# Neural-network predictions for real and hypothetical materials (not first-principles results)

ML-r2SCAN meta-GGA run on orthorhombic La3C [Immm] finished: interband ε_2 at 1.25 eV = 24.3
ML-r2SCAN meta-GGA run on tetragonal LaZn2Ni2 [I4/mmm] finished: interband ε_2 at 1.25 eV = 28.2
ML-r2SCAN meta-GGA run on Ca2Mn2Pt [Immm] finished: interband ε_2 at 1.25 eV = 22.5
ML-r2SCAN meta-GGA run on orthorhombic HfAlHg4 [Immm] finished: interband ε_2 at 1.25 eV = 32.6
ML-r2SCAN meta-GGA run on Li3YZnAgSn [C2/m] finished: interband ε_2 at 1.25 eV = 24.3
ML-r²SCAN+rVV10 run on rhombohedral BaCaPdGe [R3m] finished: interband ε_2 at 1.25 eV = 20.1
ML-r2SCAN meta-GGA run on monoclinic Tb4PtPr12 [Cm] finished: interband ε_2 at 1.25 eV = 36.1
ML-r2SCAN meta-GGA run on orthorhombic Mg3Sc12ZnAg4Pt2 [Amm2] finished: interband ε_2 at 1.25 eV = 28.0
ML-r2SCAN meta-GGA run on orthorhombic Ta3Ti3Al2Rh4 [Cmmm] finished: interband ε_2 at 1.25 eV = 38.1
ML-r2SCAN meta-GGA run on hexagonal Sr3In8SnPd [P-6] finished: interband ε_2 at 1.25 eV = 36.6
ML-r2SCAN meta-GGA run on MnCoNiSi [F-43m] finished: interband ε_2 at 1.25 eV = 3.27
ML-r2SCAN meta-GGA run on triclinic YSc2In2Co5Si2Ni [P-1] finished: interband ε_2 at 1.25 eV = 30.3